Surrogate-model predictions

Crystal, Method, Remark, W_sep [J/m2]
Pm-3m NbRh3(111) on P-3m1 ZrSe2(0001), ML-predicted r2SCAN+rVV10, this method failed a lab check: work of separation, 1.69
film of Hf(0001) on rock salt-type KCl(001), ML-predicted r2SCAN+rVV10, this method failed a lab check: a work of adhesion's change between two substrates, 0.53
Ama2 Sr2GeSe4(100) on Pnma GdGaO3(001), ML-predicted r2SCAN+rVV10, -, 0.86
hexagonal NbB2(0001) on top of trigonal IrGe4(0001), ML-predicted r2SCAN+rVV10, -, 4.17